Values estimated by a neural network for possibly hypothetical materials (not simulated directly):

When SrNb2O6 (#62) is calculated with ML-HSE06, on the structure from r²SCAN, the electronic permittivity in HSE06 is 4.47. When K3PaTa2O9 (#2) is calculated with ML-r2SCAN, the electronic permittivity is 4.00. When KNaBa2S3 (#160) is calculated with ML-HSE06, the electronic permittivity is 3.81. We ran ML-HSE06, on the structure from r²SCAN on CsW(SbO4)2 (#12) and found that its electronic permittivity in HSE06 is 3.77. When LiNbTeO6 (#102) is calculated with ML-r2SCAN, the electronic permittivity by r2SCAN is 4.54. We ran ML-HSE06 on SnIrBr5 (#12) and found that its electronic permittivity is 4.51. When Ca15Be15MoRuO48 (P-1) is calculated with ML-r2SCAN, the electronic permittivity is 4.58. We ran ML-r2SCAN on GaPO4 (#215) and found that its electronic permittivity by r2SCAN is 2.31. We ran ML-HSE06 on NaCeSiS4 (#4) and found that its electronic permittivity is 4.36. We ran ML-r²SCAN and r²SCAN+rVV10 on LiB3O3(OH)5·H2O (#2) and found that its electronic permittivity is 2.28. We ran ML-r2SCAN on MgAl2C2 (#186) and found that its electronic permittivity by r2SCAN is 7.29. When Na2Sc2HfS6 (#162) is calculated with ML-HSE06, the electronic permittivity is 5.43. When BaTi(PO4)2 (#4) is calculated with ML-r2SCAN, the electronic permittivity is 3.23. We ran ML-r²SCAN+U and HSE06 on HgMo2O2(P2O7)2 (P21/c) and found that its electronic permittivity is 3.12. We ran ML-r²SCAN and r²SCAN+rVV10 on KRb3Al4Te8 (R3c) and found that its electronic permittivity is 4.73. We ran ML-PBE0 on RbEuZnF6 (Pnma) and found that its electronic permittivity is 2.19. We ran ML-r2SCAN on C11H19NO (#4) and found that its electronic permittivity is 2.46. We ran ML-r2SCAN on K2Se (#225) and found that its electronic permittivity is 3.07. We ran ML-r2SCAN on Na2GaNb2VO10 (#87) and found that its electronic permittivity is 4.42. We ran ML-HSE06 on NaInZr2Se6 (C2/c) and found that its electronic permittivity is 7.73. When C10H10N2O4 (#2) is calculated with ML-HSE06, the electronic permittivity is 2.89. When Cs9ZnCu2H15 (#127) is calculated with ML-HSE06, the electronic permittivity is 3.06. We ran ML-r²SCANh on VAgO3 (#33) and found that its electronic permittivity is 5.43. When SbFeO3 (#15) is calculated with ML-HSE06, the electronic permittivity is 5.53. When K4Co6Cu3P6O30 (#1) is calculated with ML-r²SCAN and HSE06, the electronic permittivity is 3.39. When YSi3Mo7W2O20 (#202) is calculated with ML-HSE06, on the structure from r²SCAN+U, the electronic permittivity is 5.46. When K2O2 (#229) is calculated with ML-HSE06, the electronic permittivity is 2.36. When monoclinic Ag2CO3 is calculated with ML-r2SCAN, the electronic permittivity is 4.30. We ran ML-r2SCAN on CaPb7Au14O16 (#17) and found that its electronic permittivity by r2SCAN is 7.47. When perovskite BaUO3 (#62) is calculated with ML-r2SCAN, the electronic permittivity by r2SCAN is 5.01. We ran ML-r2SCAN on GeIrTe (#4) and found that its electronic permittivity is 18.4. When Ba2AlTaO6 (#2) is calculated with ML-r2SCAN, the electronic permittivity is 4.30.